Estimates for ideal, clean interfaces

ML-estimated r2SCAN+rVV10 predicts that WSi2(110) covered by Sn(100) (remark: this method has passed no lab check, and failed one on pairs that react) has a work of separation of 1.76 J/m².

ML-estimated r2SCAN+rVV10 predicts that Zr(10-11) grown on Ti5Si4(100) has a work of separation of 4.16 J/m².

ML-estimated r2SCAN+rVV10 gives PdTe(10-10) grown on NaCl(100) (remark: this method failed a lab check: work of separation) a work of separation of 0.19 J/m².

ML-estimated r2SCAN+rVV10 predicts that Pm-3n Mo3Si(111) on Pbcn W2C(101) has a work of separation of 5.32 J/m².

ML-estimated r2SCAN+rVV10 gives SrPd5(10-10) grown on Pd7Se2(10-1) a work of separation of 2.77 J/m².

ML-estimated r2SCAN+rVV10 gives Pm-3m TmIn3(100) on Pnma Ca3SiO(100) (remark: this method failed a lab check: work of separation) a work of separation of 1.41 J/m².

ML-estimated r2SCAN+rVV10 predicts that Ca(111) grown on Ga(001) has a work of separation of 1.93 J/m².

ML-estimated r2SCAN+rVV10 gives YGe(010) grown on Sm2O2Te(103) (remark: this method failed a lab check: work of separation) a work of separation of 1.33 J/m².

ML-estimated r2SCAN+rVV10 gives Bi2Te2Se(0001) grown on monoclinic BiVO4(010) a work of separation of 0.29 J/m².

ML-estimated r2SCAN+rVV10 predicts that ZnTe(110) grown on CdF2(110) has a work of separation of 0.56 J/m².

ML-estimated r2SCAN+rVV10 gives Fd-3m Ge(111) on P-3m1 TiS2(0001) a work of separation of 0.87 J/m².

ML-estimated r2SCAN+rVV10 gives Pm-3m SmRh(100) on P-421c Pd4S(001) a work of separation of 4.04 J/m².